Machine-learned estimates follow: all values approximate what the named method would give, and none is a calculation or measurement. Some random noise has been added.

Density functional theory with surrogate DFT-HSE06 puts the binding energy (positive if they attract) (between neutral defects) for the Ag-Si pair (Ag_Sn–Si_O) in cassiterite (SnO₂) at about 3.6 eV.
Turning to a nearest-neighbor Cl_S–H_S pair in zincblende ZnS, the surrogate DFT-HSE06 binding energy (positive if they attract) (between neutral defects) amounts to 1.56 eV.
For reference, the surrogate DFT-HSE06 E_bind for neutral pair from neutral constituents (> 0 is attractive) for a vacancy of O next to Be on Sn's site in rutile SnO2 (P42/mnm) is 4.3 eV.
Surrogate DFT-HSE06 binding energy (positive if they attract) (between neutral defects) for a copper interstitial complexed with a beryllium-on-silicon substitution (Cu_i–Be_Si) in 3C-carborundum: 2.9 eV.
Within surrogate DFT-HSE06, the complex binding energy (positive if bound) for neutral defects for an O self-interstitial complexed with an O self-interstitial in rutile (TiO₂) comes to about 0.2 eV.
Method: surrogate DFT-HSE06; property: pairing energy (isolated defects minus complex) for neutral pair from neutral constituents; structure: a vacancy–Br defect pair (VSb–BrSb) in zinc-blende GaSb (F-43m); value: 2.3 eV.
Entry for Mo on Si's site next to S on O's site in HfSiO4 (I41/amd): surrogate DFT-HSE06 pair binding energy (neutral pair from neutral constituents, positive means attraction) = 0.9 eV.
The predicted binding energy (positive if they attract) (between neutral defects) for the (Au_i–Cu_i) defect complex in ceria (ceric oxide), using surrogate DFT-HSE06, is 2.5 eV.
Surrogate DFT-HSE06 predicts the binding energy (positive if they attract) (between neutral defects) for interstitial palladium paired with a vacant selenium site in SeZn to be 3.0 eV.
